Estimated by a model fitted to DFT

[ML-estimated DFT-HSE06] 4H-silicon carbide (No. 186), S-Cl pair (S_C–Cl_i): binding energy (positive if they attract) (between neutral defects) = 2 eV
[surrogate DFT-HSE06] α-quartz silica (No. 154), interstitial B (B_i) diffusion, 1+ charge state: migration barrier = 1.39 eV
[surrogate DFT-HSE06] monoclinic zirconia (No. 14), interstitial Ni (Ni_i) diffusion, 3+ charge state: migration barrier = 3.08 eV
[surrogate DFT-HSE06] zinc oxide, N-Sr pair (N_O–Sr_Zn) (remark: shallow levels aren't counted): transition level above valence band (+3/0) = 0.56 eV
[surrogate DFT-HSE06] gallium nitride, interstitial B (B_i) diffusion, 1- charge state: migration barrier = 1.82 eV
[surrogate DFT-HSE06] ferroelectric orthorhombic hafnium oxide, Li-N pair (Li_Hf–N_O): binding energy (positive if they attract) (Li_Hf(-1) + N_O(+3) → Li_Hf–N_O(+2)) = 3.94 eV
[estimated DFT-HSE06] 2H-molybdenum disulfide (No. 194), La-P pair (La_Mo–P_S): binding energy (positive if they attract) (La_Mo(-1) + P_S(-1) → La_Mo–P_S(-2)) = -0.59 eV
[ML-estimated DFT-HSE06] hexagonal La2O3 (P-3m1), Zn on La's site next to interstitial vanadium (V, which isn't a vacancy) (remark: shallow levels aren't counted): transition level above valence band (+4/+2) = 1.28 eV
[ML-DFT-HSE06] c-boron arsenide, Na-Y pair (Na_B–Y_B): binding energy (positive if they attract) (Fermi level at the conduction band's bottom) = 0.33 eV
[ML-estimated DFT-HSE06] silicon, Cr interstitial neighboring the vanadium interstitial: binding energy (positive if they attract) (between neutral defects) = 1.11 eV
[ML-estimated DFT-r2SCAN] corundum alumina (No. 167), diffusion of Al-site As via Al vacancies, 1- charge state: migration barrier = 2.53 eV
[ML-estimated DFT-HSE06] bixbyite indium oxide (No. 206), Be-Ni pair (Be_i–Ni_i): binding energy (positive if they attract) (Be_i(+2) + Ni_i(+1) → Be_i–Ni_i(+3)) = -0.74 eV